Approximate values from a learned model for known or invented materials (not first-principles results):

## Ca2TaNi3Te5 in P-3m1
ML-DFT-r2SCAN results
plasma frequency: 1.87 eV

## hexagonal MgZn5 in No. 191
ML-DFT-r2SCAN results
plasma frequency: 7.32 eV

## triclinic GeLa3Nb3 in No. 2
ML-DFT-r2SCAN results
plasma frequency: 2.01 eV

## tetragonal Ge2MgV2 in No. 127
ML-DFT-r2SCAN results
plasma frequency: 1.22 eV

## tetragonal Al2GaTi5 in No. 139
ML-DFT-r2SCAN results
plasma frequency: 3.02 eV

## monoclinic Hf2Sc3Zr in No. 11
ML-DFT-r2SCAN results
plasma frequency: 2.35 eV

## orthorhombic B2Pd5Sr in No. 26
ML-DFT-r2SCAN results
plasma frequency: 3.03 eV

## rhombohedral Ge2N3Ta5 in No. 166
ML-DFT-r2SCAN results
plasma frequency: 4.91 eV